Values estimated by a neural network (not simulated directly)

We ran ML-r²SCAN with HSE06 band edges on Y3Au2 on GaP(001) (remark: this method failed a lab check) and found that its electron barrier is 0.8 eV.
We ran ML-r²SCAN with HSE06 band edges on Hf5Si3 deposited on diamond(110) (remark: this method failed a lab check) and found that its electron barrier is 4.3 eV.